Crystal; Method; Remark; n-type Schottky barrier [eV]
Pnnm Ti2Se(100) on top of I41/a SrMoO4(001); ML-r2SCAN+rVV10 with HSE06 band edges; this method failed a lab check; 0.54
Cmmm Nb5B6(010) on top of Pnma BeAl2O4(010); ML-r2SCAN+rVV10 with HSE06 band edges; this method failed a lab check; 3.23
P4/mmm PdHg(101) on top of P-3m1 CaMg2Bi2(0001); ML-r2SCAN+rVV10 with HSE06 band edges; this method failed a lab check; 0.73
Fm-3m Pt(110) on top of I41/amd SrCu2O2(100); ML-r2SCAN+rVV10 with HSE06 band edges; this method failed a lab check; 1.98
Fm-3m Ag(110) on top of P63/mmc MoSe2(0001); ML-r2SCAN+rVV10 with HSE06 band edges; this method failed a lab check; 0.39
C2/m Pt3Si(110) on top of P-3m1 La2O3(0001); ML-r2SCAN+rVV10 with HSE06 band edges; this method failed a lab check; 2.78
P63/mmc NbSe2(0001) on top of Pnma BiCuS2(001); ML-r2SCAN+rVV10 with HSE06 band edges; this method failed a lab check; 0.41
Fm-3m NiSi2(111) on top of P42/mnm ZnF2(100); ML-r2SCAN+rVV10 with HSE06 band edges; this method failed a lab check; 1.12
Fm-3m NdS(100) on top of Fm-3m KH(100); ML-r2SCAN+rVV10 with HSE06 band edges; "this method failed a lab check; 4f levels left out"; 0.50
P63/mmc Sm(0001) on top of Pm-3m K3AuO(110); ML-r2SCAN+rVV10 with HSE06 band edges; "this method failed a lab check; 4f levels left out"; 0.01
Pm-3m LaPd3(100) on Fm-3m HfO2(110), fit 2; ML-r2SCAN+rVV10 with HSE06 band edges; this method failed a lab check; 1.82
P63/mmc Ru(0001) on C2/m As2Te3(001); ML-r2SCAN+rVV10 with HSE06 band edges; this method failed a lab check; 0.03